A fitted model's guesses for real and hypothetical materials (not calculations).

Compound, Space group, Functional, Electron polaron mass [m_e]
half-Heusler LiInSi, -, ML-r2SCAN, 0.197
KBa7Bi3Te3, R3, ML-r2SCAN+rVV10 and r2SCAN, 0.60
PtGeOS2, P1, ML-r2SCAN+rVV10 and r2SCAN, 0.65
CsSmP2S6, P21/c, ML-r2SCAN, 3.38
Ag4CdSi2S7, Cc, ML-r2SCAN, 0.290
TlNb3O8, C2/m, ML-r2SCAN+rVV10 and r2SCAN, 3.64
NaMgBO3, P213, ML-r2SCAN, 0.97
Ba3Na6MnSb4O11, P-3m1, ML-r2SCAN, 1.11
YP, F-43m, ML-r2SCAN, 0.67
Na3VS4, P-43m, ML-r2SCAN, 6.6
CaAg2TiSe4, I-42m, ML-r2SCAN, 1.52
BaInF5, C2/c, ML-r2SCAN, 1.97
BaGe6N8, Imm2, ML-r2SCAN, 1.58
CdIn2S4, P21/c, ML-r2SCAN, 0.238
SbN2H, R3, ML-r2SCAN, 0.58
Hf2Nb2Al2Sb2O17, P-1, ML-r2SCAN, 4.3
Cs2ZnCl4, I4/mmm, ML-r2SCAN+rVV10 and r2SCAN, 1.05
Ca2Sn6Se3S8, P1, ML-r2SCAN+rVV10 and r2SCAN, 0.83
BaZrAl2PbO7, Pc, ML-r2SCAN, 1.74
La6Te2SF12, R-3m, ML-r2SCAN, 5.8
Ba4Al6O12Te, I-43m, ML-r2SCAN, 0.74
Sr2MgAs2, Ibam, ML-r2SCAN+rVV10 and r2SCAN, 0.51
SrBOF3, P21/c, ML-r2SCAN, 1.47
SrGe(BO3)2, R-3, ML-r2SCAN, 2.20